Values estimated by a neural network (not simulated directly).

formula  symmetry  theory  E-modulus [GPa]
Ti7Au4N13  R-3m  ML-r²SCAN  181
Ta3Se2S4  C2/m  ML-r²SCAN+rVV10  77
CsMnZr6I14  Cmce  ML-r²SCAN+rVV10  31.6
MgMnIn4O8  F-43m  ML-r²SCAN+U  151